Surrogate-model predictions

crystal  functional  ideal work of separation [J m⁻²]
YScO3(100) (Pnma) grown on LaN(100) (Fm-3m)  surrogate r²SCAN+rVV10  1